Eu2O24Sr21 [P2/m], neutral V(O), O-rich
functional: ML-r²SCAN
ΔEf: 5.41 eV

HfRh2Sn [Fm-3m], interchange of one Hf atom and one Sn atom, charge: 0
functional: ML-r²SCAN
swap energy ΔE_swap for two nearby atoms: 1.17 eV

CsSe2U [C2/c]
functional: ML-r²SCAN+rVV10
effective mass of holes: 2.48 m₀

YScO3/KNb0.5Ta0.5O3, pseudomorphic on Ba0.5Sr0.5Sn0.25Ge0.75O3(001)
functional: an ML model of a dielectric-dependent hybrid with spin–orbit coupling
remark: this method failed a lab check
VBM of YScO3 relative to KTa0.5Nb0.5O3: 0.03 eV

LaScO3 [Pnma], (100) surface, from the bulk band edges
functional: ML-r²SCAN
E_vac − E_VBM: 6.22 eV

Co15Mn2Y2 [R-3m]
functional: ML-r²SCAN
bulk modulus B0: 151 GPa

glassy Si0.85La0.15O1.06N0.57
functional: ML-r²SCAN
remark: a learned potential made the glass
formation energy E_f: -2.31 eV atom⁻¹

IZr2 [Pnnm]
functional: ML-PBEsol with spin–orbit coupling
resistivity ρ at 300 K: 95 μΩ·cm

CuAu (001) [P4/mmm]/AlInP2 (100) [P-4m2] [zincblende (110)] interface
functional: ML-r²SCAN+rVV10 with HSE06 band edges
remark: this method failed a lab check
n-type Schottky barrier height: 1.12 eV

B2MoS4 [P-3m1]
functional: ML-r²SCAN+rVV10
modulus of rigidity: 43.2 GPa

Ag3SbF8 [C222]
functional: ML-r²SCAN+rVV10
effective mass of electrons: 0.66 m₀

GaRh3Y2 [R-3m]
functional: ML-r²SCAN
bulk modulus B0: 146 GPa

trigonal lanthanum fluoride
functional: ML-r²SCAN0
high-frequency dielectric constant: 2.53

CuNi2Sc(102) surface [P4/mmm]
functional: ML-r²SCAN
specific surface energy: 1.87 J m-2

amorphous Al0.8Ti0.2O1.6 on 4H-SiC
functional: ML-r²SCAN with hybrid band edges
remark: a learned potential made the glass; this method failed a lab check
CBM of Al0.8Ti0.2O1.6 relative to 4H-SiC: 0.50 eV

Rb2CdSiTe2Se2 [Fmm2], Ag on Cd's site
functional: ML-r²SCAN+rVV10 with HSE06 band edges
remark: further charges may be stable
trap level Et − Ev (0/−): 0.57 eV

C13H11FCuN3 [Cmc21]
functional: ML-r²SCAN+rVV10
predicted Eg: 1.68 eV

F-43m CdTe(110) on R-3 Y6WO12(11-20)
functional: ML-r²SCAN+rVV10 with HSE06 band edges
VBM of CdTe relative to Y6WO12: 1.33 eV

Cd5SSe4 [P3m1], Cu(Cd)
functional: an ML model of the study of a defect (r²SCAN+rVV10, against HSE06's band edges, with one trapped carrier's self-interaction removed)
remark: further charges may be stable
defect formation energy at mid-gap under the most favorable growth conditions: 0.48 eV

Cu2GdMg2NbO8 [I4/mcm]
functional: ML-HSE06
high-frequency dielectric constant: 4.51

GaN (0001)/YRh interface
functional: ML-r²SCAN with HSE06 band edges
remark: this method failed a lab check
n-type Schottky barrier height: 0.80 eV

As3Cd2Ge2P [C2], Al(Ge)
functional: ML-HSE06
remark: further charges may be stable
trap level Et − Ev (0/−): 0.01 eV

Cu3O19Ta7 [P21/m]
functional: ML-r²SCAN+U and HSE06
ε(0): 40.5

Cs2InKSb2 [C2/m], at 300 K
functional: ML-r²SCAN
isotopically pure lattice thermal conductivity: 0.38 W/(m·K)